* Ba₂Zr₃S₈ (C2/m), point defect V(S)×, S-rich conditions: ML-r²SCAN defect formation energy 3.87 eV
* Si₃O₄N₂H₂ (I4̄2m), point defect V(O)×, O-rich conditions: ML-r²SCAN defect formation energy 5.12 eV
* SrAuGa (P213), neutral Ga vacancy, Ga-rich: ML-r²SCAN defect formation energy 1.90 eV
* Ca₇AlCo₁₂N₁₃ (I4̄2m), point defect V(N)×, N-rich conditions: ML-r²SCAN defect formation energy 1.14 eV
* YPd₅Ga₂ (I4/mmm), point defect V(Pd)×, Pd-rich conditions: ML-r²SCAN defect formation energy 1.31 eV
* Sr₂GeO₃ (P1̄), point defect V(O)×, O-rich conditions: ML-r²SCAN defect formation energy 4.76 eV
* Zr2AsTe (P63/mmc), neutral As vacancy, As-rich: ML-r²SCAN defect formation energy 4.05 eV
* Gd3Te4 (C2/m), neutral Te vacancy, Te-rich: ML-r²SCAN defect formation energy 4.00 eV
* Zn₄NiSe₅ (P1), point defect V(Se)×, Se-rich conditions: ML-r²SCAN defect formation energy 2.97 eV
* SrRu₄Te₄ (P4₂/n), point defect V(Sr)×, Sr-rich conditions: ML-r²SCAN defect formation energy 3.28 eV
* Fr2TeS3 (P21/c), neutral S vacancy, S-rich: ML-r²SCAN+rVV10 defect formation energy 1.19 eV
* HgZnF4 (I41/a), neutral Zn vacancy, Zn-rich: ML-r²SCAN defect formation energy 8.58 eV